Learned estimates of DFT results for real and hypothetical materials.

ML-r2SCAN+rVV10 gives the (10-10) surface of Ba3CeMgS6 in R-3c an ionization potential of 4.00 eV.
ML-r2SCAN+rVV10 gives the (-111) TlIn2BiP2S7 surface in P1 an ionization potential of 5.72 eV.
ML-r2SCAN+rVV10 predicts that the (010) Cs2PtSe2 surface in Immm has an ionization potential of 3.41 eV.
ML-r2SCAN+rVV10 predicts that the (210) HfCl3F surface in Pnma has an ionization potential of 8.23 eV.
ML-r2SCAN gives the (10-1) surface of La2Ti2SiO9 in C2/m an ionization potential of 6.58 eV.
ML-r2SCAN gives the (0001) La2BiAl3O9 surface in P-3c1 an ionization potential of 5.35 eV.
ML-r2SCAN+D4 predicts that the (103) Ca2MgHgS4 surface in I-42m has an ionization potential of 5.55 eV.
ML-r2SCAN+rVV10 predicts that the (100) TaIBr4 surface in Pmmn has an ionization potential of 6.83 eV.
ML-r2SCAN+rVV10 gives the (021) As4O4 surface in P2_1/c an ionization potential of 5.59 eV.
ML-r2SCAN gives the (113) ordered Sn0.5Si0.5C surface in P-4m2 an ionization potential of 5.09 eV.
ML-r2SCAN+rVV10 predicts that the (102) ZnGa2GeN4 surface in I-42m has an ionization potential of 5.66 eV.
ML-r2SCAN predicts that the (100) surface of NaBrF4 in I4/mcm has an ionization potential of 8.04 eV.
ML-r2SCAN+rVV10 gives the (100) Ba2CdWO6 surface in I4/m an ionization potential of 5.78 eV.
ML-r2SCAN predicts that the (100) LaZn3As3 surface in Pnma has an ionization potential of 4.61 eV.
ML-r2SCAN+U predicts that the (10-1) NiSeO4 surface in P2_1/c has an ionization potential of 8.24 eV.
ML-r2SCAN predicts that the (010) PtSiS surface in Pca2_1 has an ionization potential of 6.01 eV.
ML-r2SCAN gives the (010) CaSn2F11 surface in Ibam an ionization potential of 9.70 eV.
ML-r2SCAN predicts that the (201) Na8Pd4TeS7 surface in Cm has an ionization potential of 3.87 eV.
ML-r2SCAN gives the (001) Gd2HoH3Pt2O6 surface in P-1 (remark: 4f levels left out) an ionization potential of 4.50 eV.
ML-r2SCAN gives the (001) Ta2N3I surface in Fmmm an ionization potential of 5.85 eV.
ML-r2SCAN predicts that the (101) surface of RbY5Se8 in C2/m has an ionization potential of 5.20 eV.
ML-r2SCAN gives the (010) surface of LaInSe3 in Cmc21 an ionization potential of 6.38 eV.
ML-r2SCAN+U gives the (011) La2HPO2 surface in Cmcm an ionization potential of 3.82 eV.
ML-r2SCAN+rVV10 gives the (110) VPH3 surface in C2/m an ionization potential of 4.61 eV.
ML-r2SCAN predicts that the (001) GeHo2Se4 surface in P2/m (remark: 4f levels left out) has an ionization potential of 5.40 eV.
ML-r2SCAN+rVV10 gives the (100) MgTa2O6 surface in C2/c an ionization potential of 7.38 eV.
ML-r2SCAN gives the (112) surface of Mg3N2 in I4/mmm an ionization potential of 3.47 eV.
ML-r2SCAN+rVV10 gives the (120) SrSi2Ge6B2TeO22 surface in Pmn2_1 an ionization potential of 6.82 eV.
ML-r2SCAN+rVV10 gives the (131) C19H15O2P surface in P-1 an ionization potential of 5.68 eV.
ML-r2SCAN gives the (110) surface of CsCuTeS4 in P42/mnm an ionization potential of 4.27 eV.
ML-r2SCAN gives the (010) ordered Ba0.5Ca1.5Ge surface in Pmc2_1 an ionization potential of 2.46 eV.
ML-r2SCAN+rVV10 predicts that the (001) C21H24O8S2 surface in P1 has an ionization potential of 5.44 eV.